{"formula": "a-Hf₀.₅₉W₀.₄₁O₂.₄₁", "xc": "ML-r2SCAN+rVV10", "remark": "a learned potential made the glass", "mean bond length [Å]": 2.00}
{"formula": "a-Si–B–C–N (57 at.% Si, 4 at.% B, 24 at.% C and 15 at.% N, mass density 2.743 g cm⁻³)", "xc": "ML-r2SCAN+rVV10", "remark": "a learned potential made the glass", "mean bond length [Å]": 1.98}
{"formula": "a-Ti₀.₁₄C₀.₄₈O₀.₁H₀.₂₈ (mass density 2.711 g cm⁻³)", "xc": "ML-r2SCAN+rVV10", "remark": "a learned potential made the glass", "mean bond length [Å]": 1.67}
{"formula": "a-Zn₀.₃₅Ge₀.₂₆B₀.₂₂Si₀.₁₇O₁.₅₄", "xc": "ML-r2SCAN+rVV10", "remark": "a learned potential made the glass", "mean bond length [Å]": 1.76}
{"formula": "a-Ge₀.₁₄Si₀.₅₉Sb₀.₂₇", "xc": "ML-r2SCAN+rVV10", "remark": "a learned potential made the glass", "mean bond length [Å]": 2.53}
{"formula": "a-Ge₀.₂₇Te₀.₆₁Se₀.₁₂", "xc": "ML-r2SCAN+rVV10", "remark": "a learned potential made the glass", "mean bond length [Å]": 2.63}
{"formula": "a-Hf₀.₃₉Al₀.₃₂La₀.₂₉O₁.₆₉₅", "xc": "ML-r2SCAN+rVV10", "remark": "a learned potential made the glass", "mean bond length [Å]": 2.17}
{"formula": "amorphous Sb43As8Te49", "xc": "ML-r2SCAN+rVV10", "remark": "a learned potential made the glass", "mean bond length [Å]": 2.86}
{"formula": "Co₀.₇₉Zr₀.₁Si₀.₀₂P₀.₀₉ metallic glass", "xc": "ML-DFT (r2SCAN)", "remark": "a learned potential made the glass", "mean bond length [Å]": 2.57}
{"formula": "amorphous Ti74Nb13Si7La6 oxide", "xc": "ML-r2SCAN+rVV10", "remark": "a learned potential made the glass", "mean bond length [Å]": 1.98}
{"formula": "a-Zr₀.₅₅Si₀.₄₃P₀.₀₂O₂.₀₁", "xc": "ML-r2SCAN+rVV10", "remark": "a learned potential made the glass", "mean bond length [Å]": 1.95}
{"formula": "a-Mo₀.₈₂Al₀.₁₅N₀.₀₃", "xc": "ML-DFT (r2SCAN)", "remark": "a learned potential made the glass", "mean bond length [Å]": 2.85}
{"formula": "a-Na₀.₅₇Si₀.₂₇B₀.₁₆O₁.₀₆₅", "xc": "ML-r2SCAN+rVV10", "remark": "a learned potential made the glass", "mean bond length [Å]": 2.08}
{"formula": "amorphous Ge50Si27Te23", "xc": "ML-r2SCAN+rVV10", "remark": "a learned potential made the glass", "mean bond length [Å]": 2.50}
{"formula": "a-Ga₀.₀₆Ge₀.₄₁Sb₀.₁₉Te₀.₃₄", "xc": "ML-r2SCAN+rVV10", "remark": "a learned potential made the glass", "mean bond length [Å]": 2.67}
{"formula": "a-B₀.₄₉Al₀.₂₄Hf₀.₁₄Si₀.₁₃O₁.₆₃₅", "xc": "ML-r2SCAN+rVV10", "remark": "a learned potential made the glass", "mean bond length [Å]": 1.68}
{"formula": "amorphous Al45Hf38La17 oxynitride with 11% N", "xc": "ML-r2SCAN+rVV10", "remark": "a learned potential made the glass", "mean bond length [Å]": 2.09}
{"formula": "Fe₀.₆₈Ni₀.₁₃P₀.₁₉ metallic glass", "xc": "ML-DFT (r2SCAN)", "remark": "a learned potential made the glass", "mean bond length [Å]": 2.55}
{"formula": "Fe₀.₈₉Y₀.₀₆Hf₀.₀₅ metallic glass", "xc": "ML-DFT (r2SCAN)", "remark": "a learned potential made the glass", "mean bond length [Å]": 2.67}
{"formula": "a-Ni₀.₄₆In₀.₂₄Co₀.₀₉H₀.₂₁ (mass density 1.703 g cm⁻³)", "xc": "ML-r2SCAN+rVV10", "remark": "a learned potential made the glass", "mean bond length [Å]": 2.32}
{"formula": "a-NaAlOxNy (Na:Al = 75:25, O:N = 73:27)", "xc": "ML-r2SCAN+rVV10", "remark": "a learned potential made the glass", "mean bond length [Å]": 2.37}
{"formula": "a-Si₀.₄₈Al₀.₃₆Sr₀.₁₆O₁.₆₆", "xc": "ML-r2SCAN+rVV10", "remark": "a learned potential made the glass", "mean bond length [Å]": 1.92}
{"formula": "a-SrZrOxNy (Sr:Zr = 91:9, O:N = 6:94)", "xc": "ML-r2SCAN+rVV10", "remark": "a learned potential made the glass", "mean bond length [Å]": 2.89}
{"formula": "amorphous Fe46Ba25Al20B9 oxynitride with 25% N", "xc": "ML-r2SCAN+rVV10", "remark": "a learned potential made the glass", "mean bond length [Å]": 2.29}
{"formula": "a-Bi₀.₄₁Al₀.₃₉Zr₀.₂O₁.₆", "xc": "ML-r2SCAN+rVV10", "remark": "a learned potential made the glass", "mean bond length [Å]": 2.09}
{"formula": "a-Si–B (71 at.% Si and 29 at.% B)", "xc": "ML-DFT (r2SCAN)", "remark": "a learned potential made the glass", "mean bond length [Å]": 2.34}
{"formula": "amorphous Mo55Al35Si10 oxide", "xc": "ML-r2SCAN+rVV10", "remark": "a learned potential made the glass", "mean bond length [Å]": 1.82}
{"formula": "amorphous Sb32Sn8Se60", "xc": "ML-r2SCAN+rVV10", "remark": "a learned potential made the glass", "mean bond length [Å]": 2.67}
{"formula": "a-Ta₀.₅₁Sr₀.₂₈Bi₀.₂₁O₁.₈₇", "xc": "ML-r2SCAN+rVV10", "remark": "a learned potential made the glass", "mean bond length [Å]": 2.24}
{"formula": "Co₀.₆₇B₀.₃C₀.₀₃ metallic glass", "xc": "ML-DFT (r2SCAN)", "remark": "a learned potential made the glass", "mean bond length [Å]": 2.33}
{"formula": "W₀.₆₂Al₀.₂Hf₀.₁₈ metallic glass", "xc": "ML-DFT (r2SCAN)", "remark": "a learned potential made the glass", "mean bond length [Å]": 2.91}
{"formula": "a-Si₀.₁Te₀.₃₉Se₀.₅₁", "xc": "ML-r2SCAN+rVV10", "remark": "a learned potential made the glass", "mean bond length [Å]": 2.51}